At the ML-r2SCAN+U level, a (210) slab of Cs4TiO4 (cesium orthotitanate) [P-421c, No. 114] shows a surface energy γ of 0.25 J/m2.
According to ML-r²SCAN, a (100) slab of Y3Mg12Sc intermetallic [P212121, No. 19] has a surface energy γ of 0.94 J/m2.
According to ML-r²SCAN, a (101) slab of tantalum palladium silicide TaPdSi [Pnma, No. 62] has a surface energy γ of 2.25 J/m2.
According to ML-r2SCAN+rVV10, a (121) slab of lutetium mercury selenide Lu2HgSe4 [Pnma, No. 62] has a surface energy γ of 0.69 J/m2.
At the ML-r²SCAN level, a (10-10) slab of Zn2Al intermetallic [P63/mmc, No. 194] shows a surface energy γ of 0.75 J/m2.
According to ML-r2SCAN+D4, La5Sb4S(001) surface [I4/m, No. 87] has a surface energy γ of 0.59 J/m2.
At the ML-r2SCAN+rVV10 level, a (100) slab of strontium copper phosphide SrCu2P2 [P4/nmm, No. 129] shows a surface energy γ of 0.99 J/m2.
At the ML-r²SCAN level, the (101) surface of MgHgSn2P4 [I-4] shows a surface energy γ of 0.72 J/m2.
According to ML-r²SCAN, a (11-22) slab of NbCu2 intermetallic [P6/mmm, No. 191] has a surface energy γ of 2.29 J/m2.
At the ML-r²SCAN level, a (01-12) slab of nickel gallium oxide Ni7GaO12 [R3, No. 146] shows a surface energy γ of 1.35 J/m2.
According to ML-r²SCAN, TaO5Se(001) surface [P-1, No. 2] has a surface energy γ of 0.38 J/m2.
According to ML-r²SCAN, a (40-3) slab of potassium yttrium actinium oxide K3YAc2O6 [C2/m, No. 12] has a surface energy γ of 0.58 J/m2.